Estimated by a model fitted to DFT

Q: What does ML-estimated r2SCAN+rVV10 give for Cu2GeTe3 (010) [Imm2]/InSe (0001) [R3m] (remark: this method failed a lab check: work of separation)?
A: The ideal work of separation is 0.21 J m-2.

Q: What does ML-estimated r2SCAN+rVV10 give for Pm-3n W(100) on Fm-3m KH(100) (remark: this method failed a lab check: work of separation)?
A: The ideal work of separation is 1.24 J m-2.

Task: estimate the ML-estimated r2SCAN+rVV10 result for Pt2Ge3 (201) [Pnma]/SrIn2O4 (001) [Pnma] (remark: this method failed a lab check: work of separation).
Answer: ideal work of separation 1.74 J m-2

Task: estimate the ML-estimated r2SCAN+rVV10 result for Pm-3m TiRu(110) on P-1 Bi4O7(010) (remark: this method failed a lab check: work of separation).
Answer: ideal work of separation 2.92 J m-2

Task: estimate the ML-estimated r2SCAN+rVV10 result for PtF4 (110) [Fdd2]/Al4C3 (0001) [R-3m].
Answer: ideal work of separation 2.2 J m-2

Q: What does ML-estimated r2SCAN+rVV10 give for Sr2B2O5 (100) [P21/c]/B6P (01-12) [R-3m]?
A: The ideal work of separation is 1.73 J m-2.

Task: estimate the ML-estimated r2SCAN+rVV10 result for Nb3Sn (100) [Pm-3n]/FeS2 (100) [Pa-3] (remark: this method failed a lab check: work of separation).
Answer: ideal work of separation 3.39 J m-2

Task: estimate the ML-estimated r2SCAN+rVV10 result for I41md NbAs(001) on Fm-3m ZrN(100).
Answer: ideal work of separation 2.71 J m-2

Q: What does ML-estimated r2SCAN+rVV10 give for TiB (101) [Pnma]/RuAl (100) [Pm-3m]?
A: The ideal work of separation is 6.51 J m-2.

Task: estimate the ML-estimated r2SCAN+rVV10 result for MgAg (111) [Pm-3m]/TaIr3 (110) [Pm-3m].
Answer: ideal work of separation 3.97 J m-2

Q: What does ML-estimated r2SCAN+rVV10 give for Pm-3m YZn(110) on Pnma IrGe(101)?
A: The ideal work of separation is 3.16 J m-2.

Q: What does ML-estimated r2SCAN+rVV10 give for Pm-3m PdCu3(100) on I4/mmm Ba4Sb2O(001) (remark: this method failed a lab check: work of separation)?
A: The ideal work of separation is 1.54 J m-2.